Task: estimate the ML-GGA-PBEsol result for the (110) surface of scandium nickel carbide (Sc2Ni6C) in Fm-3m.
Answer: work function Φ 4.23 eV

Task: estimate the ML-r2SCAN+U result for Li4Cr4Ge5O18 in P2/c.
Answer: conduction-band effective mass 4.2 m_0

Task: estimate the ML-r²SCAN result for amorphous Ga0.58Al0.28Mg0.07La0.07O1.47 (remark: a learned potential made the glass).
Answer: estimated band gap E_g including band-tail states 3.47 eV

Q: What does ML-HSE06+SOC give for In0.5625Ga0.4375As0.25P0.75/In0.375Al0.25Ga0.375As on InP(001) (remark: this method failed a lab check)?
A: The CBO (In0.375Al0.25Ga0.375As − In0.5625Ga0.4375As0.25P0.75) is -0.05 eV.

Task: estimate the ML-r²SCAN result for Na2HfTeO6 in R3.
Answer: bulk modulus B_0 92 GPa

Q: What does ML-HSE give for bismuth chromium oxide (Bi2Cr5O18) in C2?
A: The estimated band-gap energy is 3.11 eV.

Q: What does ML-r2SCAN with HSE06 band edges give for an O vacancy (V(O)) in Po7TiO16 in P1 (at the chemical potential limit most favorable to the defect) (remark: further charges may be stable)?
A: The formation energy ΔE_f with the Fermi level at the center of the bandgap is 0.35 eV.

Q: What does ML-r2SCAN+rVV10 give for BaSrNF in R3m?
A: The bulk modulus B_0 is 58 GPa.

Task: estimate the ML-r²SCAN result for (Tb,Ta)O_x-inserted amorphous SiO2/HfO2 (inserted cations: 75% Tb, 25% Ta) (remark: a learned potential made the glass; this method failed a lab check; the HfO2 is largely crystalline).
Answer: ΔV_T -0.288 V

Task: estimate the ML-r2SCAN+rVV10 result for amorphous W0.7Hf0.16Sr0.14O2.56 (remark: a learned potential made the glass).
Answer: E_form -2.59 eV per atom

Task: estimate the ML-r²SCAN result for K2RbH3C9N12O15 in P1.
Answer: static relative permittivity 4.96

Task: estimate the ML-GGA-PBEsol result for the (010) surface of Y2Cu3Ga5 intermetallic in Ibam.
Answer: γ_surf 1.35 J m-2

Task: estimate the ML-r²SCAN result for Pd2As on InP(001).
Answer: interface energy 0.38 J m-2

Q: What does ML-HSE give for a Sb atom occupying a S lattice site (Sb(S)) in BS2 in P21/c (remark: further charges may be stable)?
A: The acceptor ionization energy (0/-1) is 2.29 eV.

Q: What does ML-r²SCAN give for the crystalline Ta3V/a-Al2O3 interface (remark: a learned potential made the glass; this method failed a lab check)?
A: The EWF is 3.97 eV.

Task: estimate the ML model of the study of adsorption in HSE06 (starting from r2SCAN's structures) result for the (100) fcc Mg surface.
Answer: CO adsorption energy (HSE06) -0.56 eV

Task: estimate the ML model of the study of adsorption in HSE06+D4 (starting from r2SCAN's structures) result for the (100) surface of scandium aluminum selenide (ScAlSe3) in Pnma.
Answer: HSE06-D4 E_ad of Cl 0.31 eV

Q: What does ML-r2SCAN+U, with HSE06's ε∞ give for K3NaCu4As4O16 in P21/c?
A: The static relative permittivity is 8.1.

Task: estimate the ML-r2SCAN+rVV10 with HSE06 band edges result for tetragonal Cu2ZnGeTe4(001) deposited on rhombohedral BaGeF6(11-20).
Answer: VBO (Cu2ZnGeTe4 − BaGeF6) 5.96 eV

Task: estimate the ML-r²SCAN result for strontium aluminum indium silicide (Sr3Al2InSi) in Imm2.
Answer: bulk modulus B_0 40.4 GPa

Task: estimate the ML-r2SCAN+rVV10 with HSE06 band edges result for tetragonal CdZnTe2(112) [zincblende (110)] deposited on rhombohedral Ba3V2O8(01-12).
Answer: VBO (CdZnTe2 − Ba3V2O8) 2.98 eV

Q: What does ML-r2SCAN with HSE06 band edges give for Ag3Sn in contact with InP(110) (remark: this method failed a lab check)?
A: The n-type SBH is 0.45 eV.

Q: What does ML-r²SCAN give for the (10-17) Sc9Ge3Se7S2 surface in R-3m?
A: The γ_surf is 0.61 J m-2.

Task: estimate the ML-HSE result for Li2Fe(SO4)F3 in P21/m.
Answer: ε_∞ 2.58

Task: estimate the ML-r²SCAN result for yttrium copper sulfide (Y2CuS4) in P21/c.
Answer: estimated band-gap energy 1.83 eV

Q: What does ML-r2SCAN with HSE06 band edges give for a Cl atom occupying an O lattice site (Cl(O)) in lithium titanium oxide (Li2Ti6O13) in C2/m (at the chemical potential limit most favorable to the defect) (remark: further charges may be stable)?
A: The formation energy ΔE_f with the Fermi level at the center of the bandgap is 0.18 eV.

Q: What does ML-r²SCAN give for the Mn3Pb/a-SiO2 interface (remark: a learned potential made the glass)?
A: The work of separation W_sep without relaxation is 0.04 J m-2.

Task: estimate the ML model of a calculation of effective masses (r2SCAN on HSE06's structure, without spin-orbit coupling) result for Zn2Si3CN4 in Cmc21.
Answer: average hole effective mass 1.36 m_0

Task: estimate the ML-r²SCAN result for Rb2Ba2(CO3)3 in I213 (remark: without LO-TO splitting).
Answer: maximum zone-center phonon frequency (no LO-TO splitting) 1486 cm^-1

Q: What does ML-r²SCAN give for TaPdIrAl in F-43m?
A: The estimated band-gap energy is 0.00 eV.

Task: estimate the ML-HSE06+SOC result for the In0.125Ga0.875As0.9375P0.0625/Ga0.75Al0.25As heterojunction (substrate: Al0.25Ga0.75As(110)) (remark: this method failed a lab check).
Answer: CBO (Al0.25Ga0.75As − In0.125Ga0.875As0.9375P0.0625) 0.26 eV

Task: estimate the ML-r2SCAN with hybrid band edges result for amorphous La0.7P0.3O1.8 on InGaAs2 (remark: a learned potential made the glass; this method failed a lab check).
Answer: electron tunneling barrier 3.56 eV